Estimates, from a fitted model

For each compound: ML-estimated Debye temperature [kelvin]; ML-estimated bulk modulus [GPa]
CeCrPb3 = 133, 54
TaMn₆Si₆ (P6/mmm) = 623, 180
Ca₃Cr₂Sn₃ = 267, 53
NbSe1.7Te0.3 = 209, 49
TiPtB (Pnma) = 400, 250
Li₂SiAu₃ = 203, 90
Ni2Sn = 309, 160
GaCu₃Ni₄O₁₂ = 521, 190